Estimates, from a fitted model

# ML-estimated Debye temperature [K]; ML-estimated atomic volume [Å³/atom]; ML-estimated enthalpy of formation [eV/atom]
Y2Ti2Zn2Se2S7: 306 21.5 -1.59
SrNiGe₃: 321 19.12 -0.48
AlSr₂Te₂: 207 34.2 -1.40
Ta5GaSn2: 281 18.09 -0.21
NbTl₂Cl₆: 144 27.1 -1.40
CeMoGe₃: 264 19.07 -0.57
Cu3Hg2: 190 15.29 0.01
ZrAlCu2: 344 14.94 -0.40
Tb₃Cu₄Pb₄: 230 21.4 -0.40
LiSi₂S: 466 19.10 -0.62
BaAs2Te2: 176 31.7 -0.79
MnSiNi₂: 351 11.65 -0.44
hexagonal Sr₃Al₃Ga₂ (P6₃/mmc, no. 194): 292 26.8 -0.38
TaGeW: 351 15.86 -0.24
monoclinic CuEr₂Ni₂Pd₂As₄ (Pm, no. 6): 252 16.31 -0.77
YFePO: 418 14.78 -2.13